Estimated by a model fitted to DFT

Task: estimate the estimated HSE06 result for one W atom in place of a host Si atom with B at a site normally held by C as its nearest neighbour in 4H-SiC [P63mc] (remark: shallow levels aren't counted).
Answer: +1/0 level relative to the VBM 1.97 eV

Task: estimate the ML-HSE06 result for Cu occupying one Hf site and Lu occupying one Hf site side by side in monoclinic HfO2 (remark: shallow levels aren't counted).
Answer: -3/-4 ionization level above the VBM 3.45 eV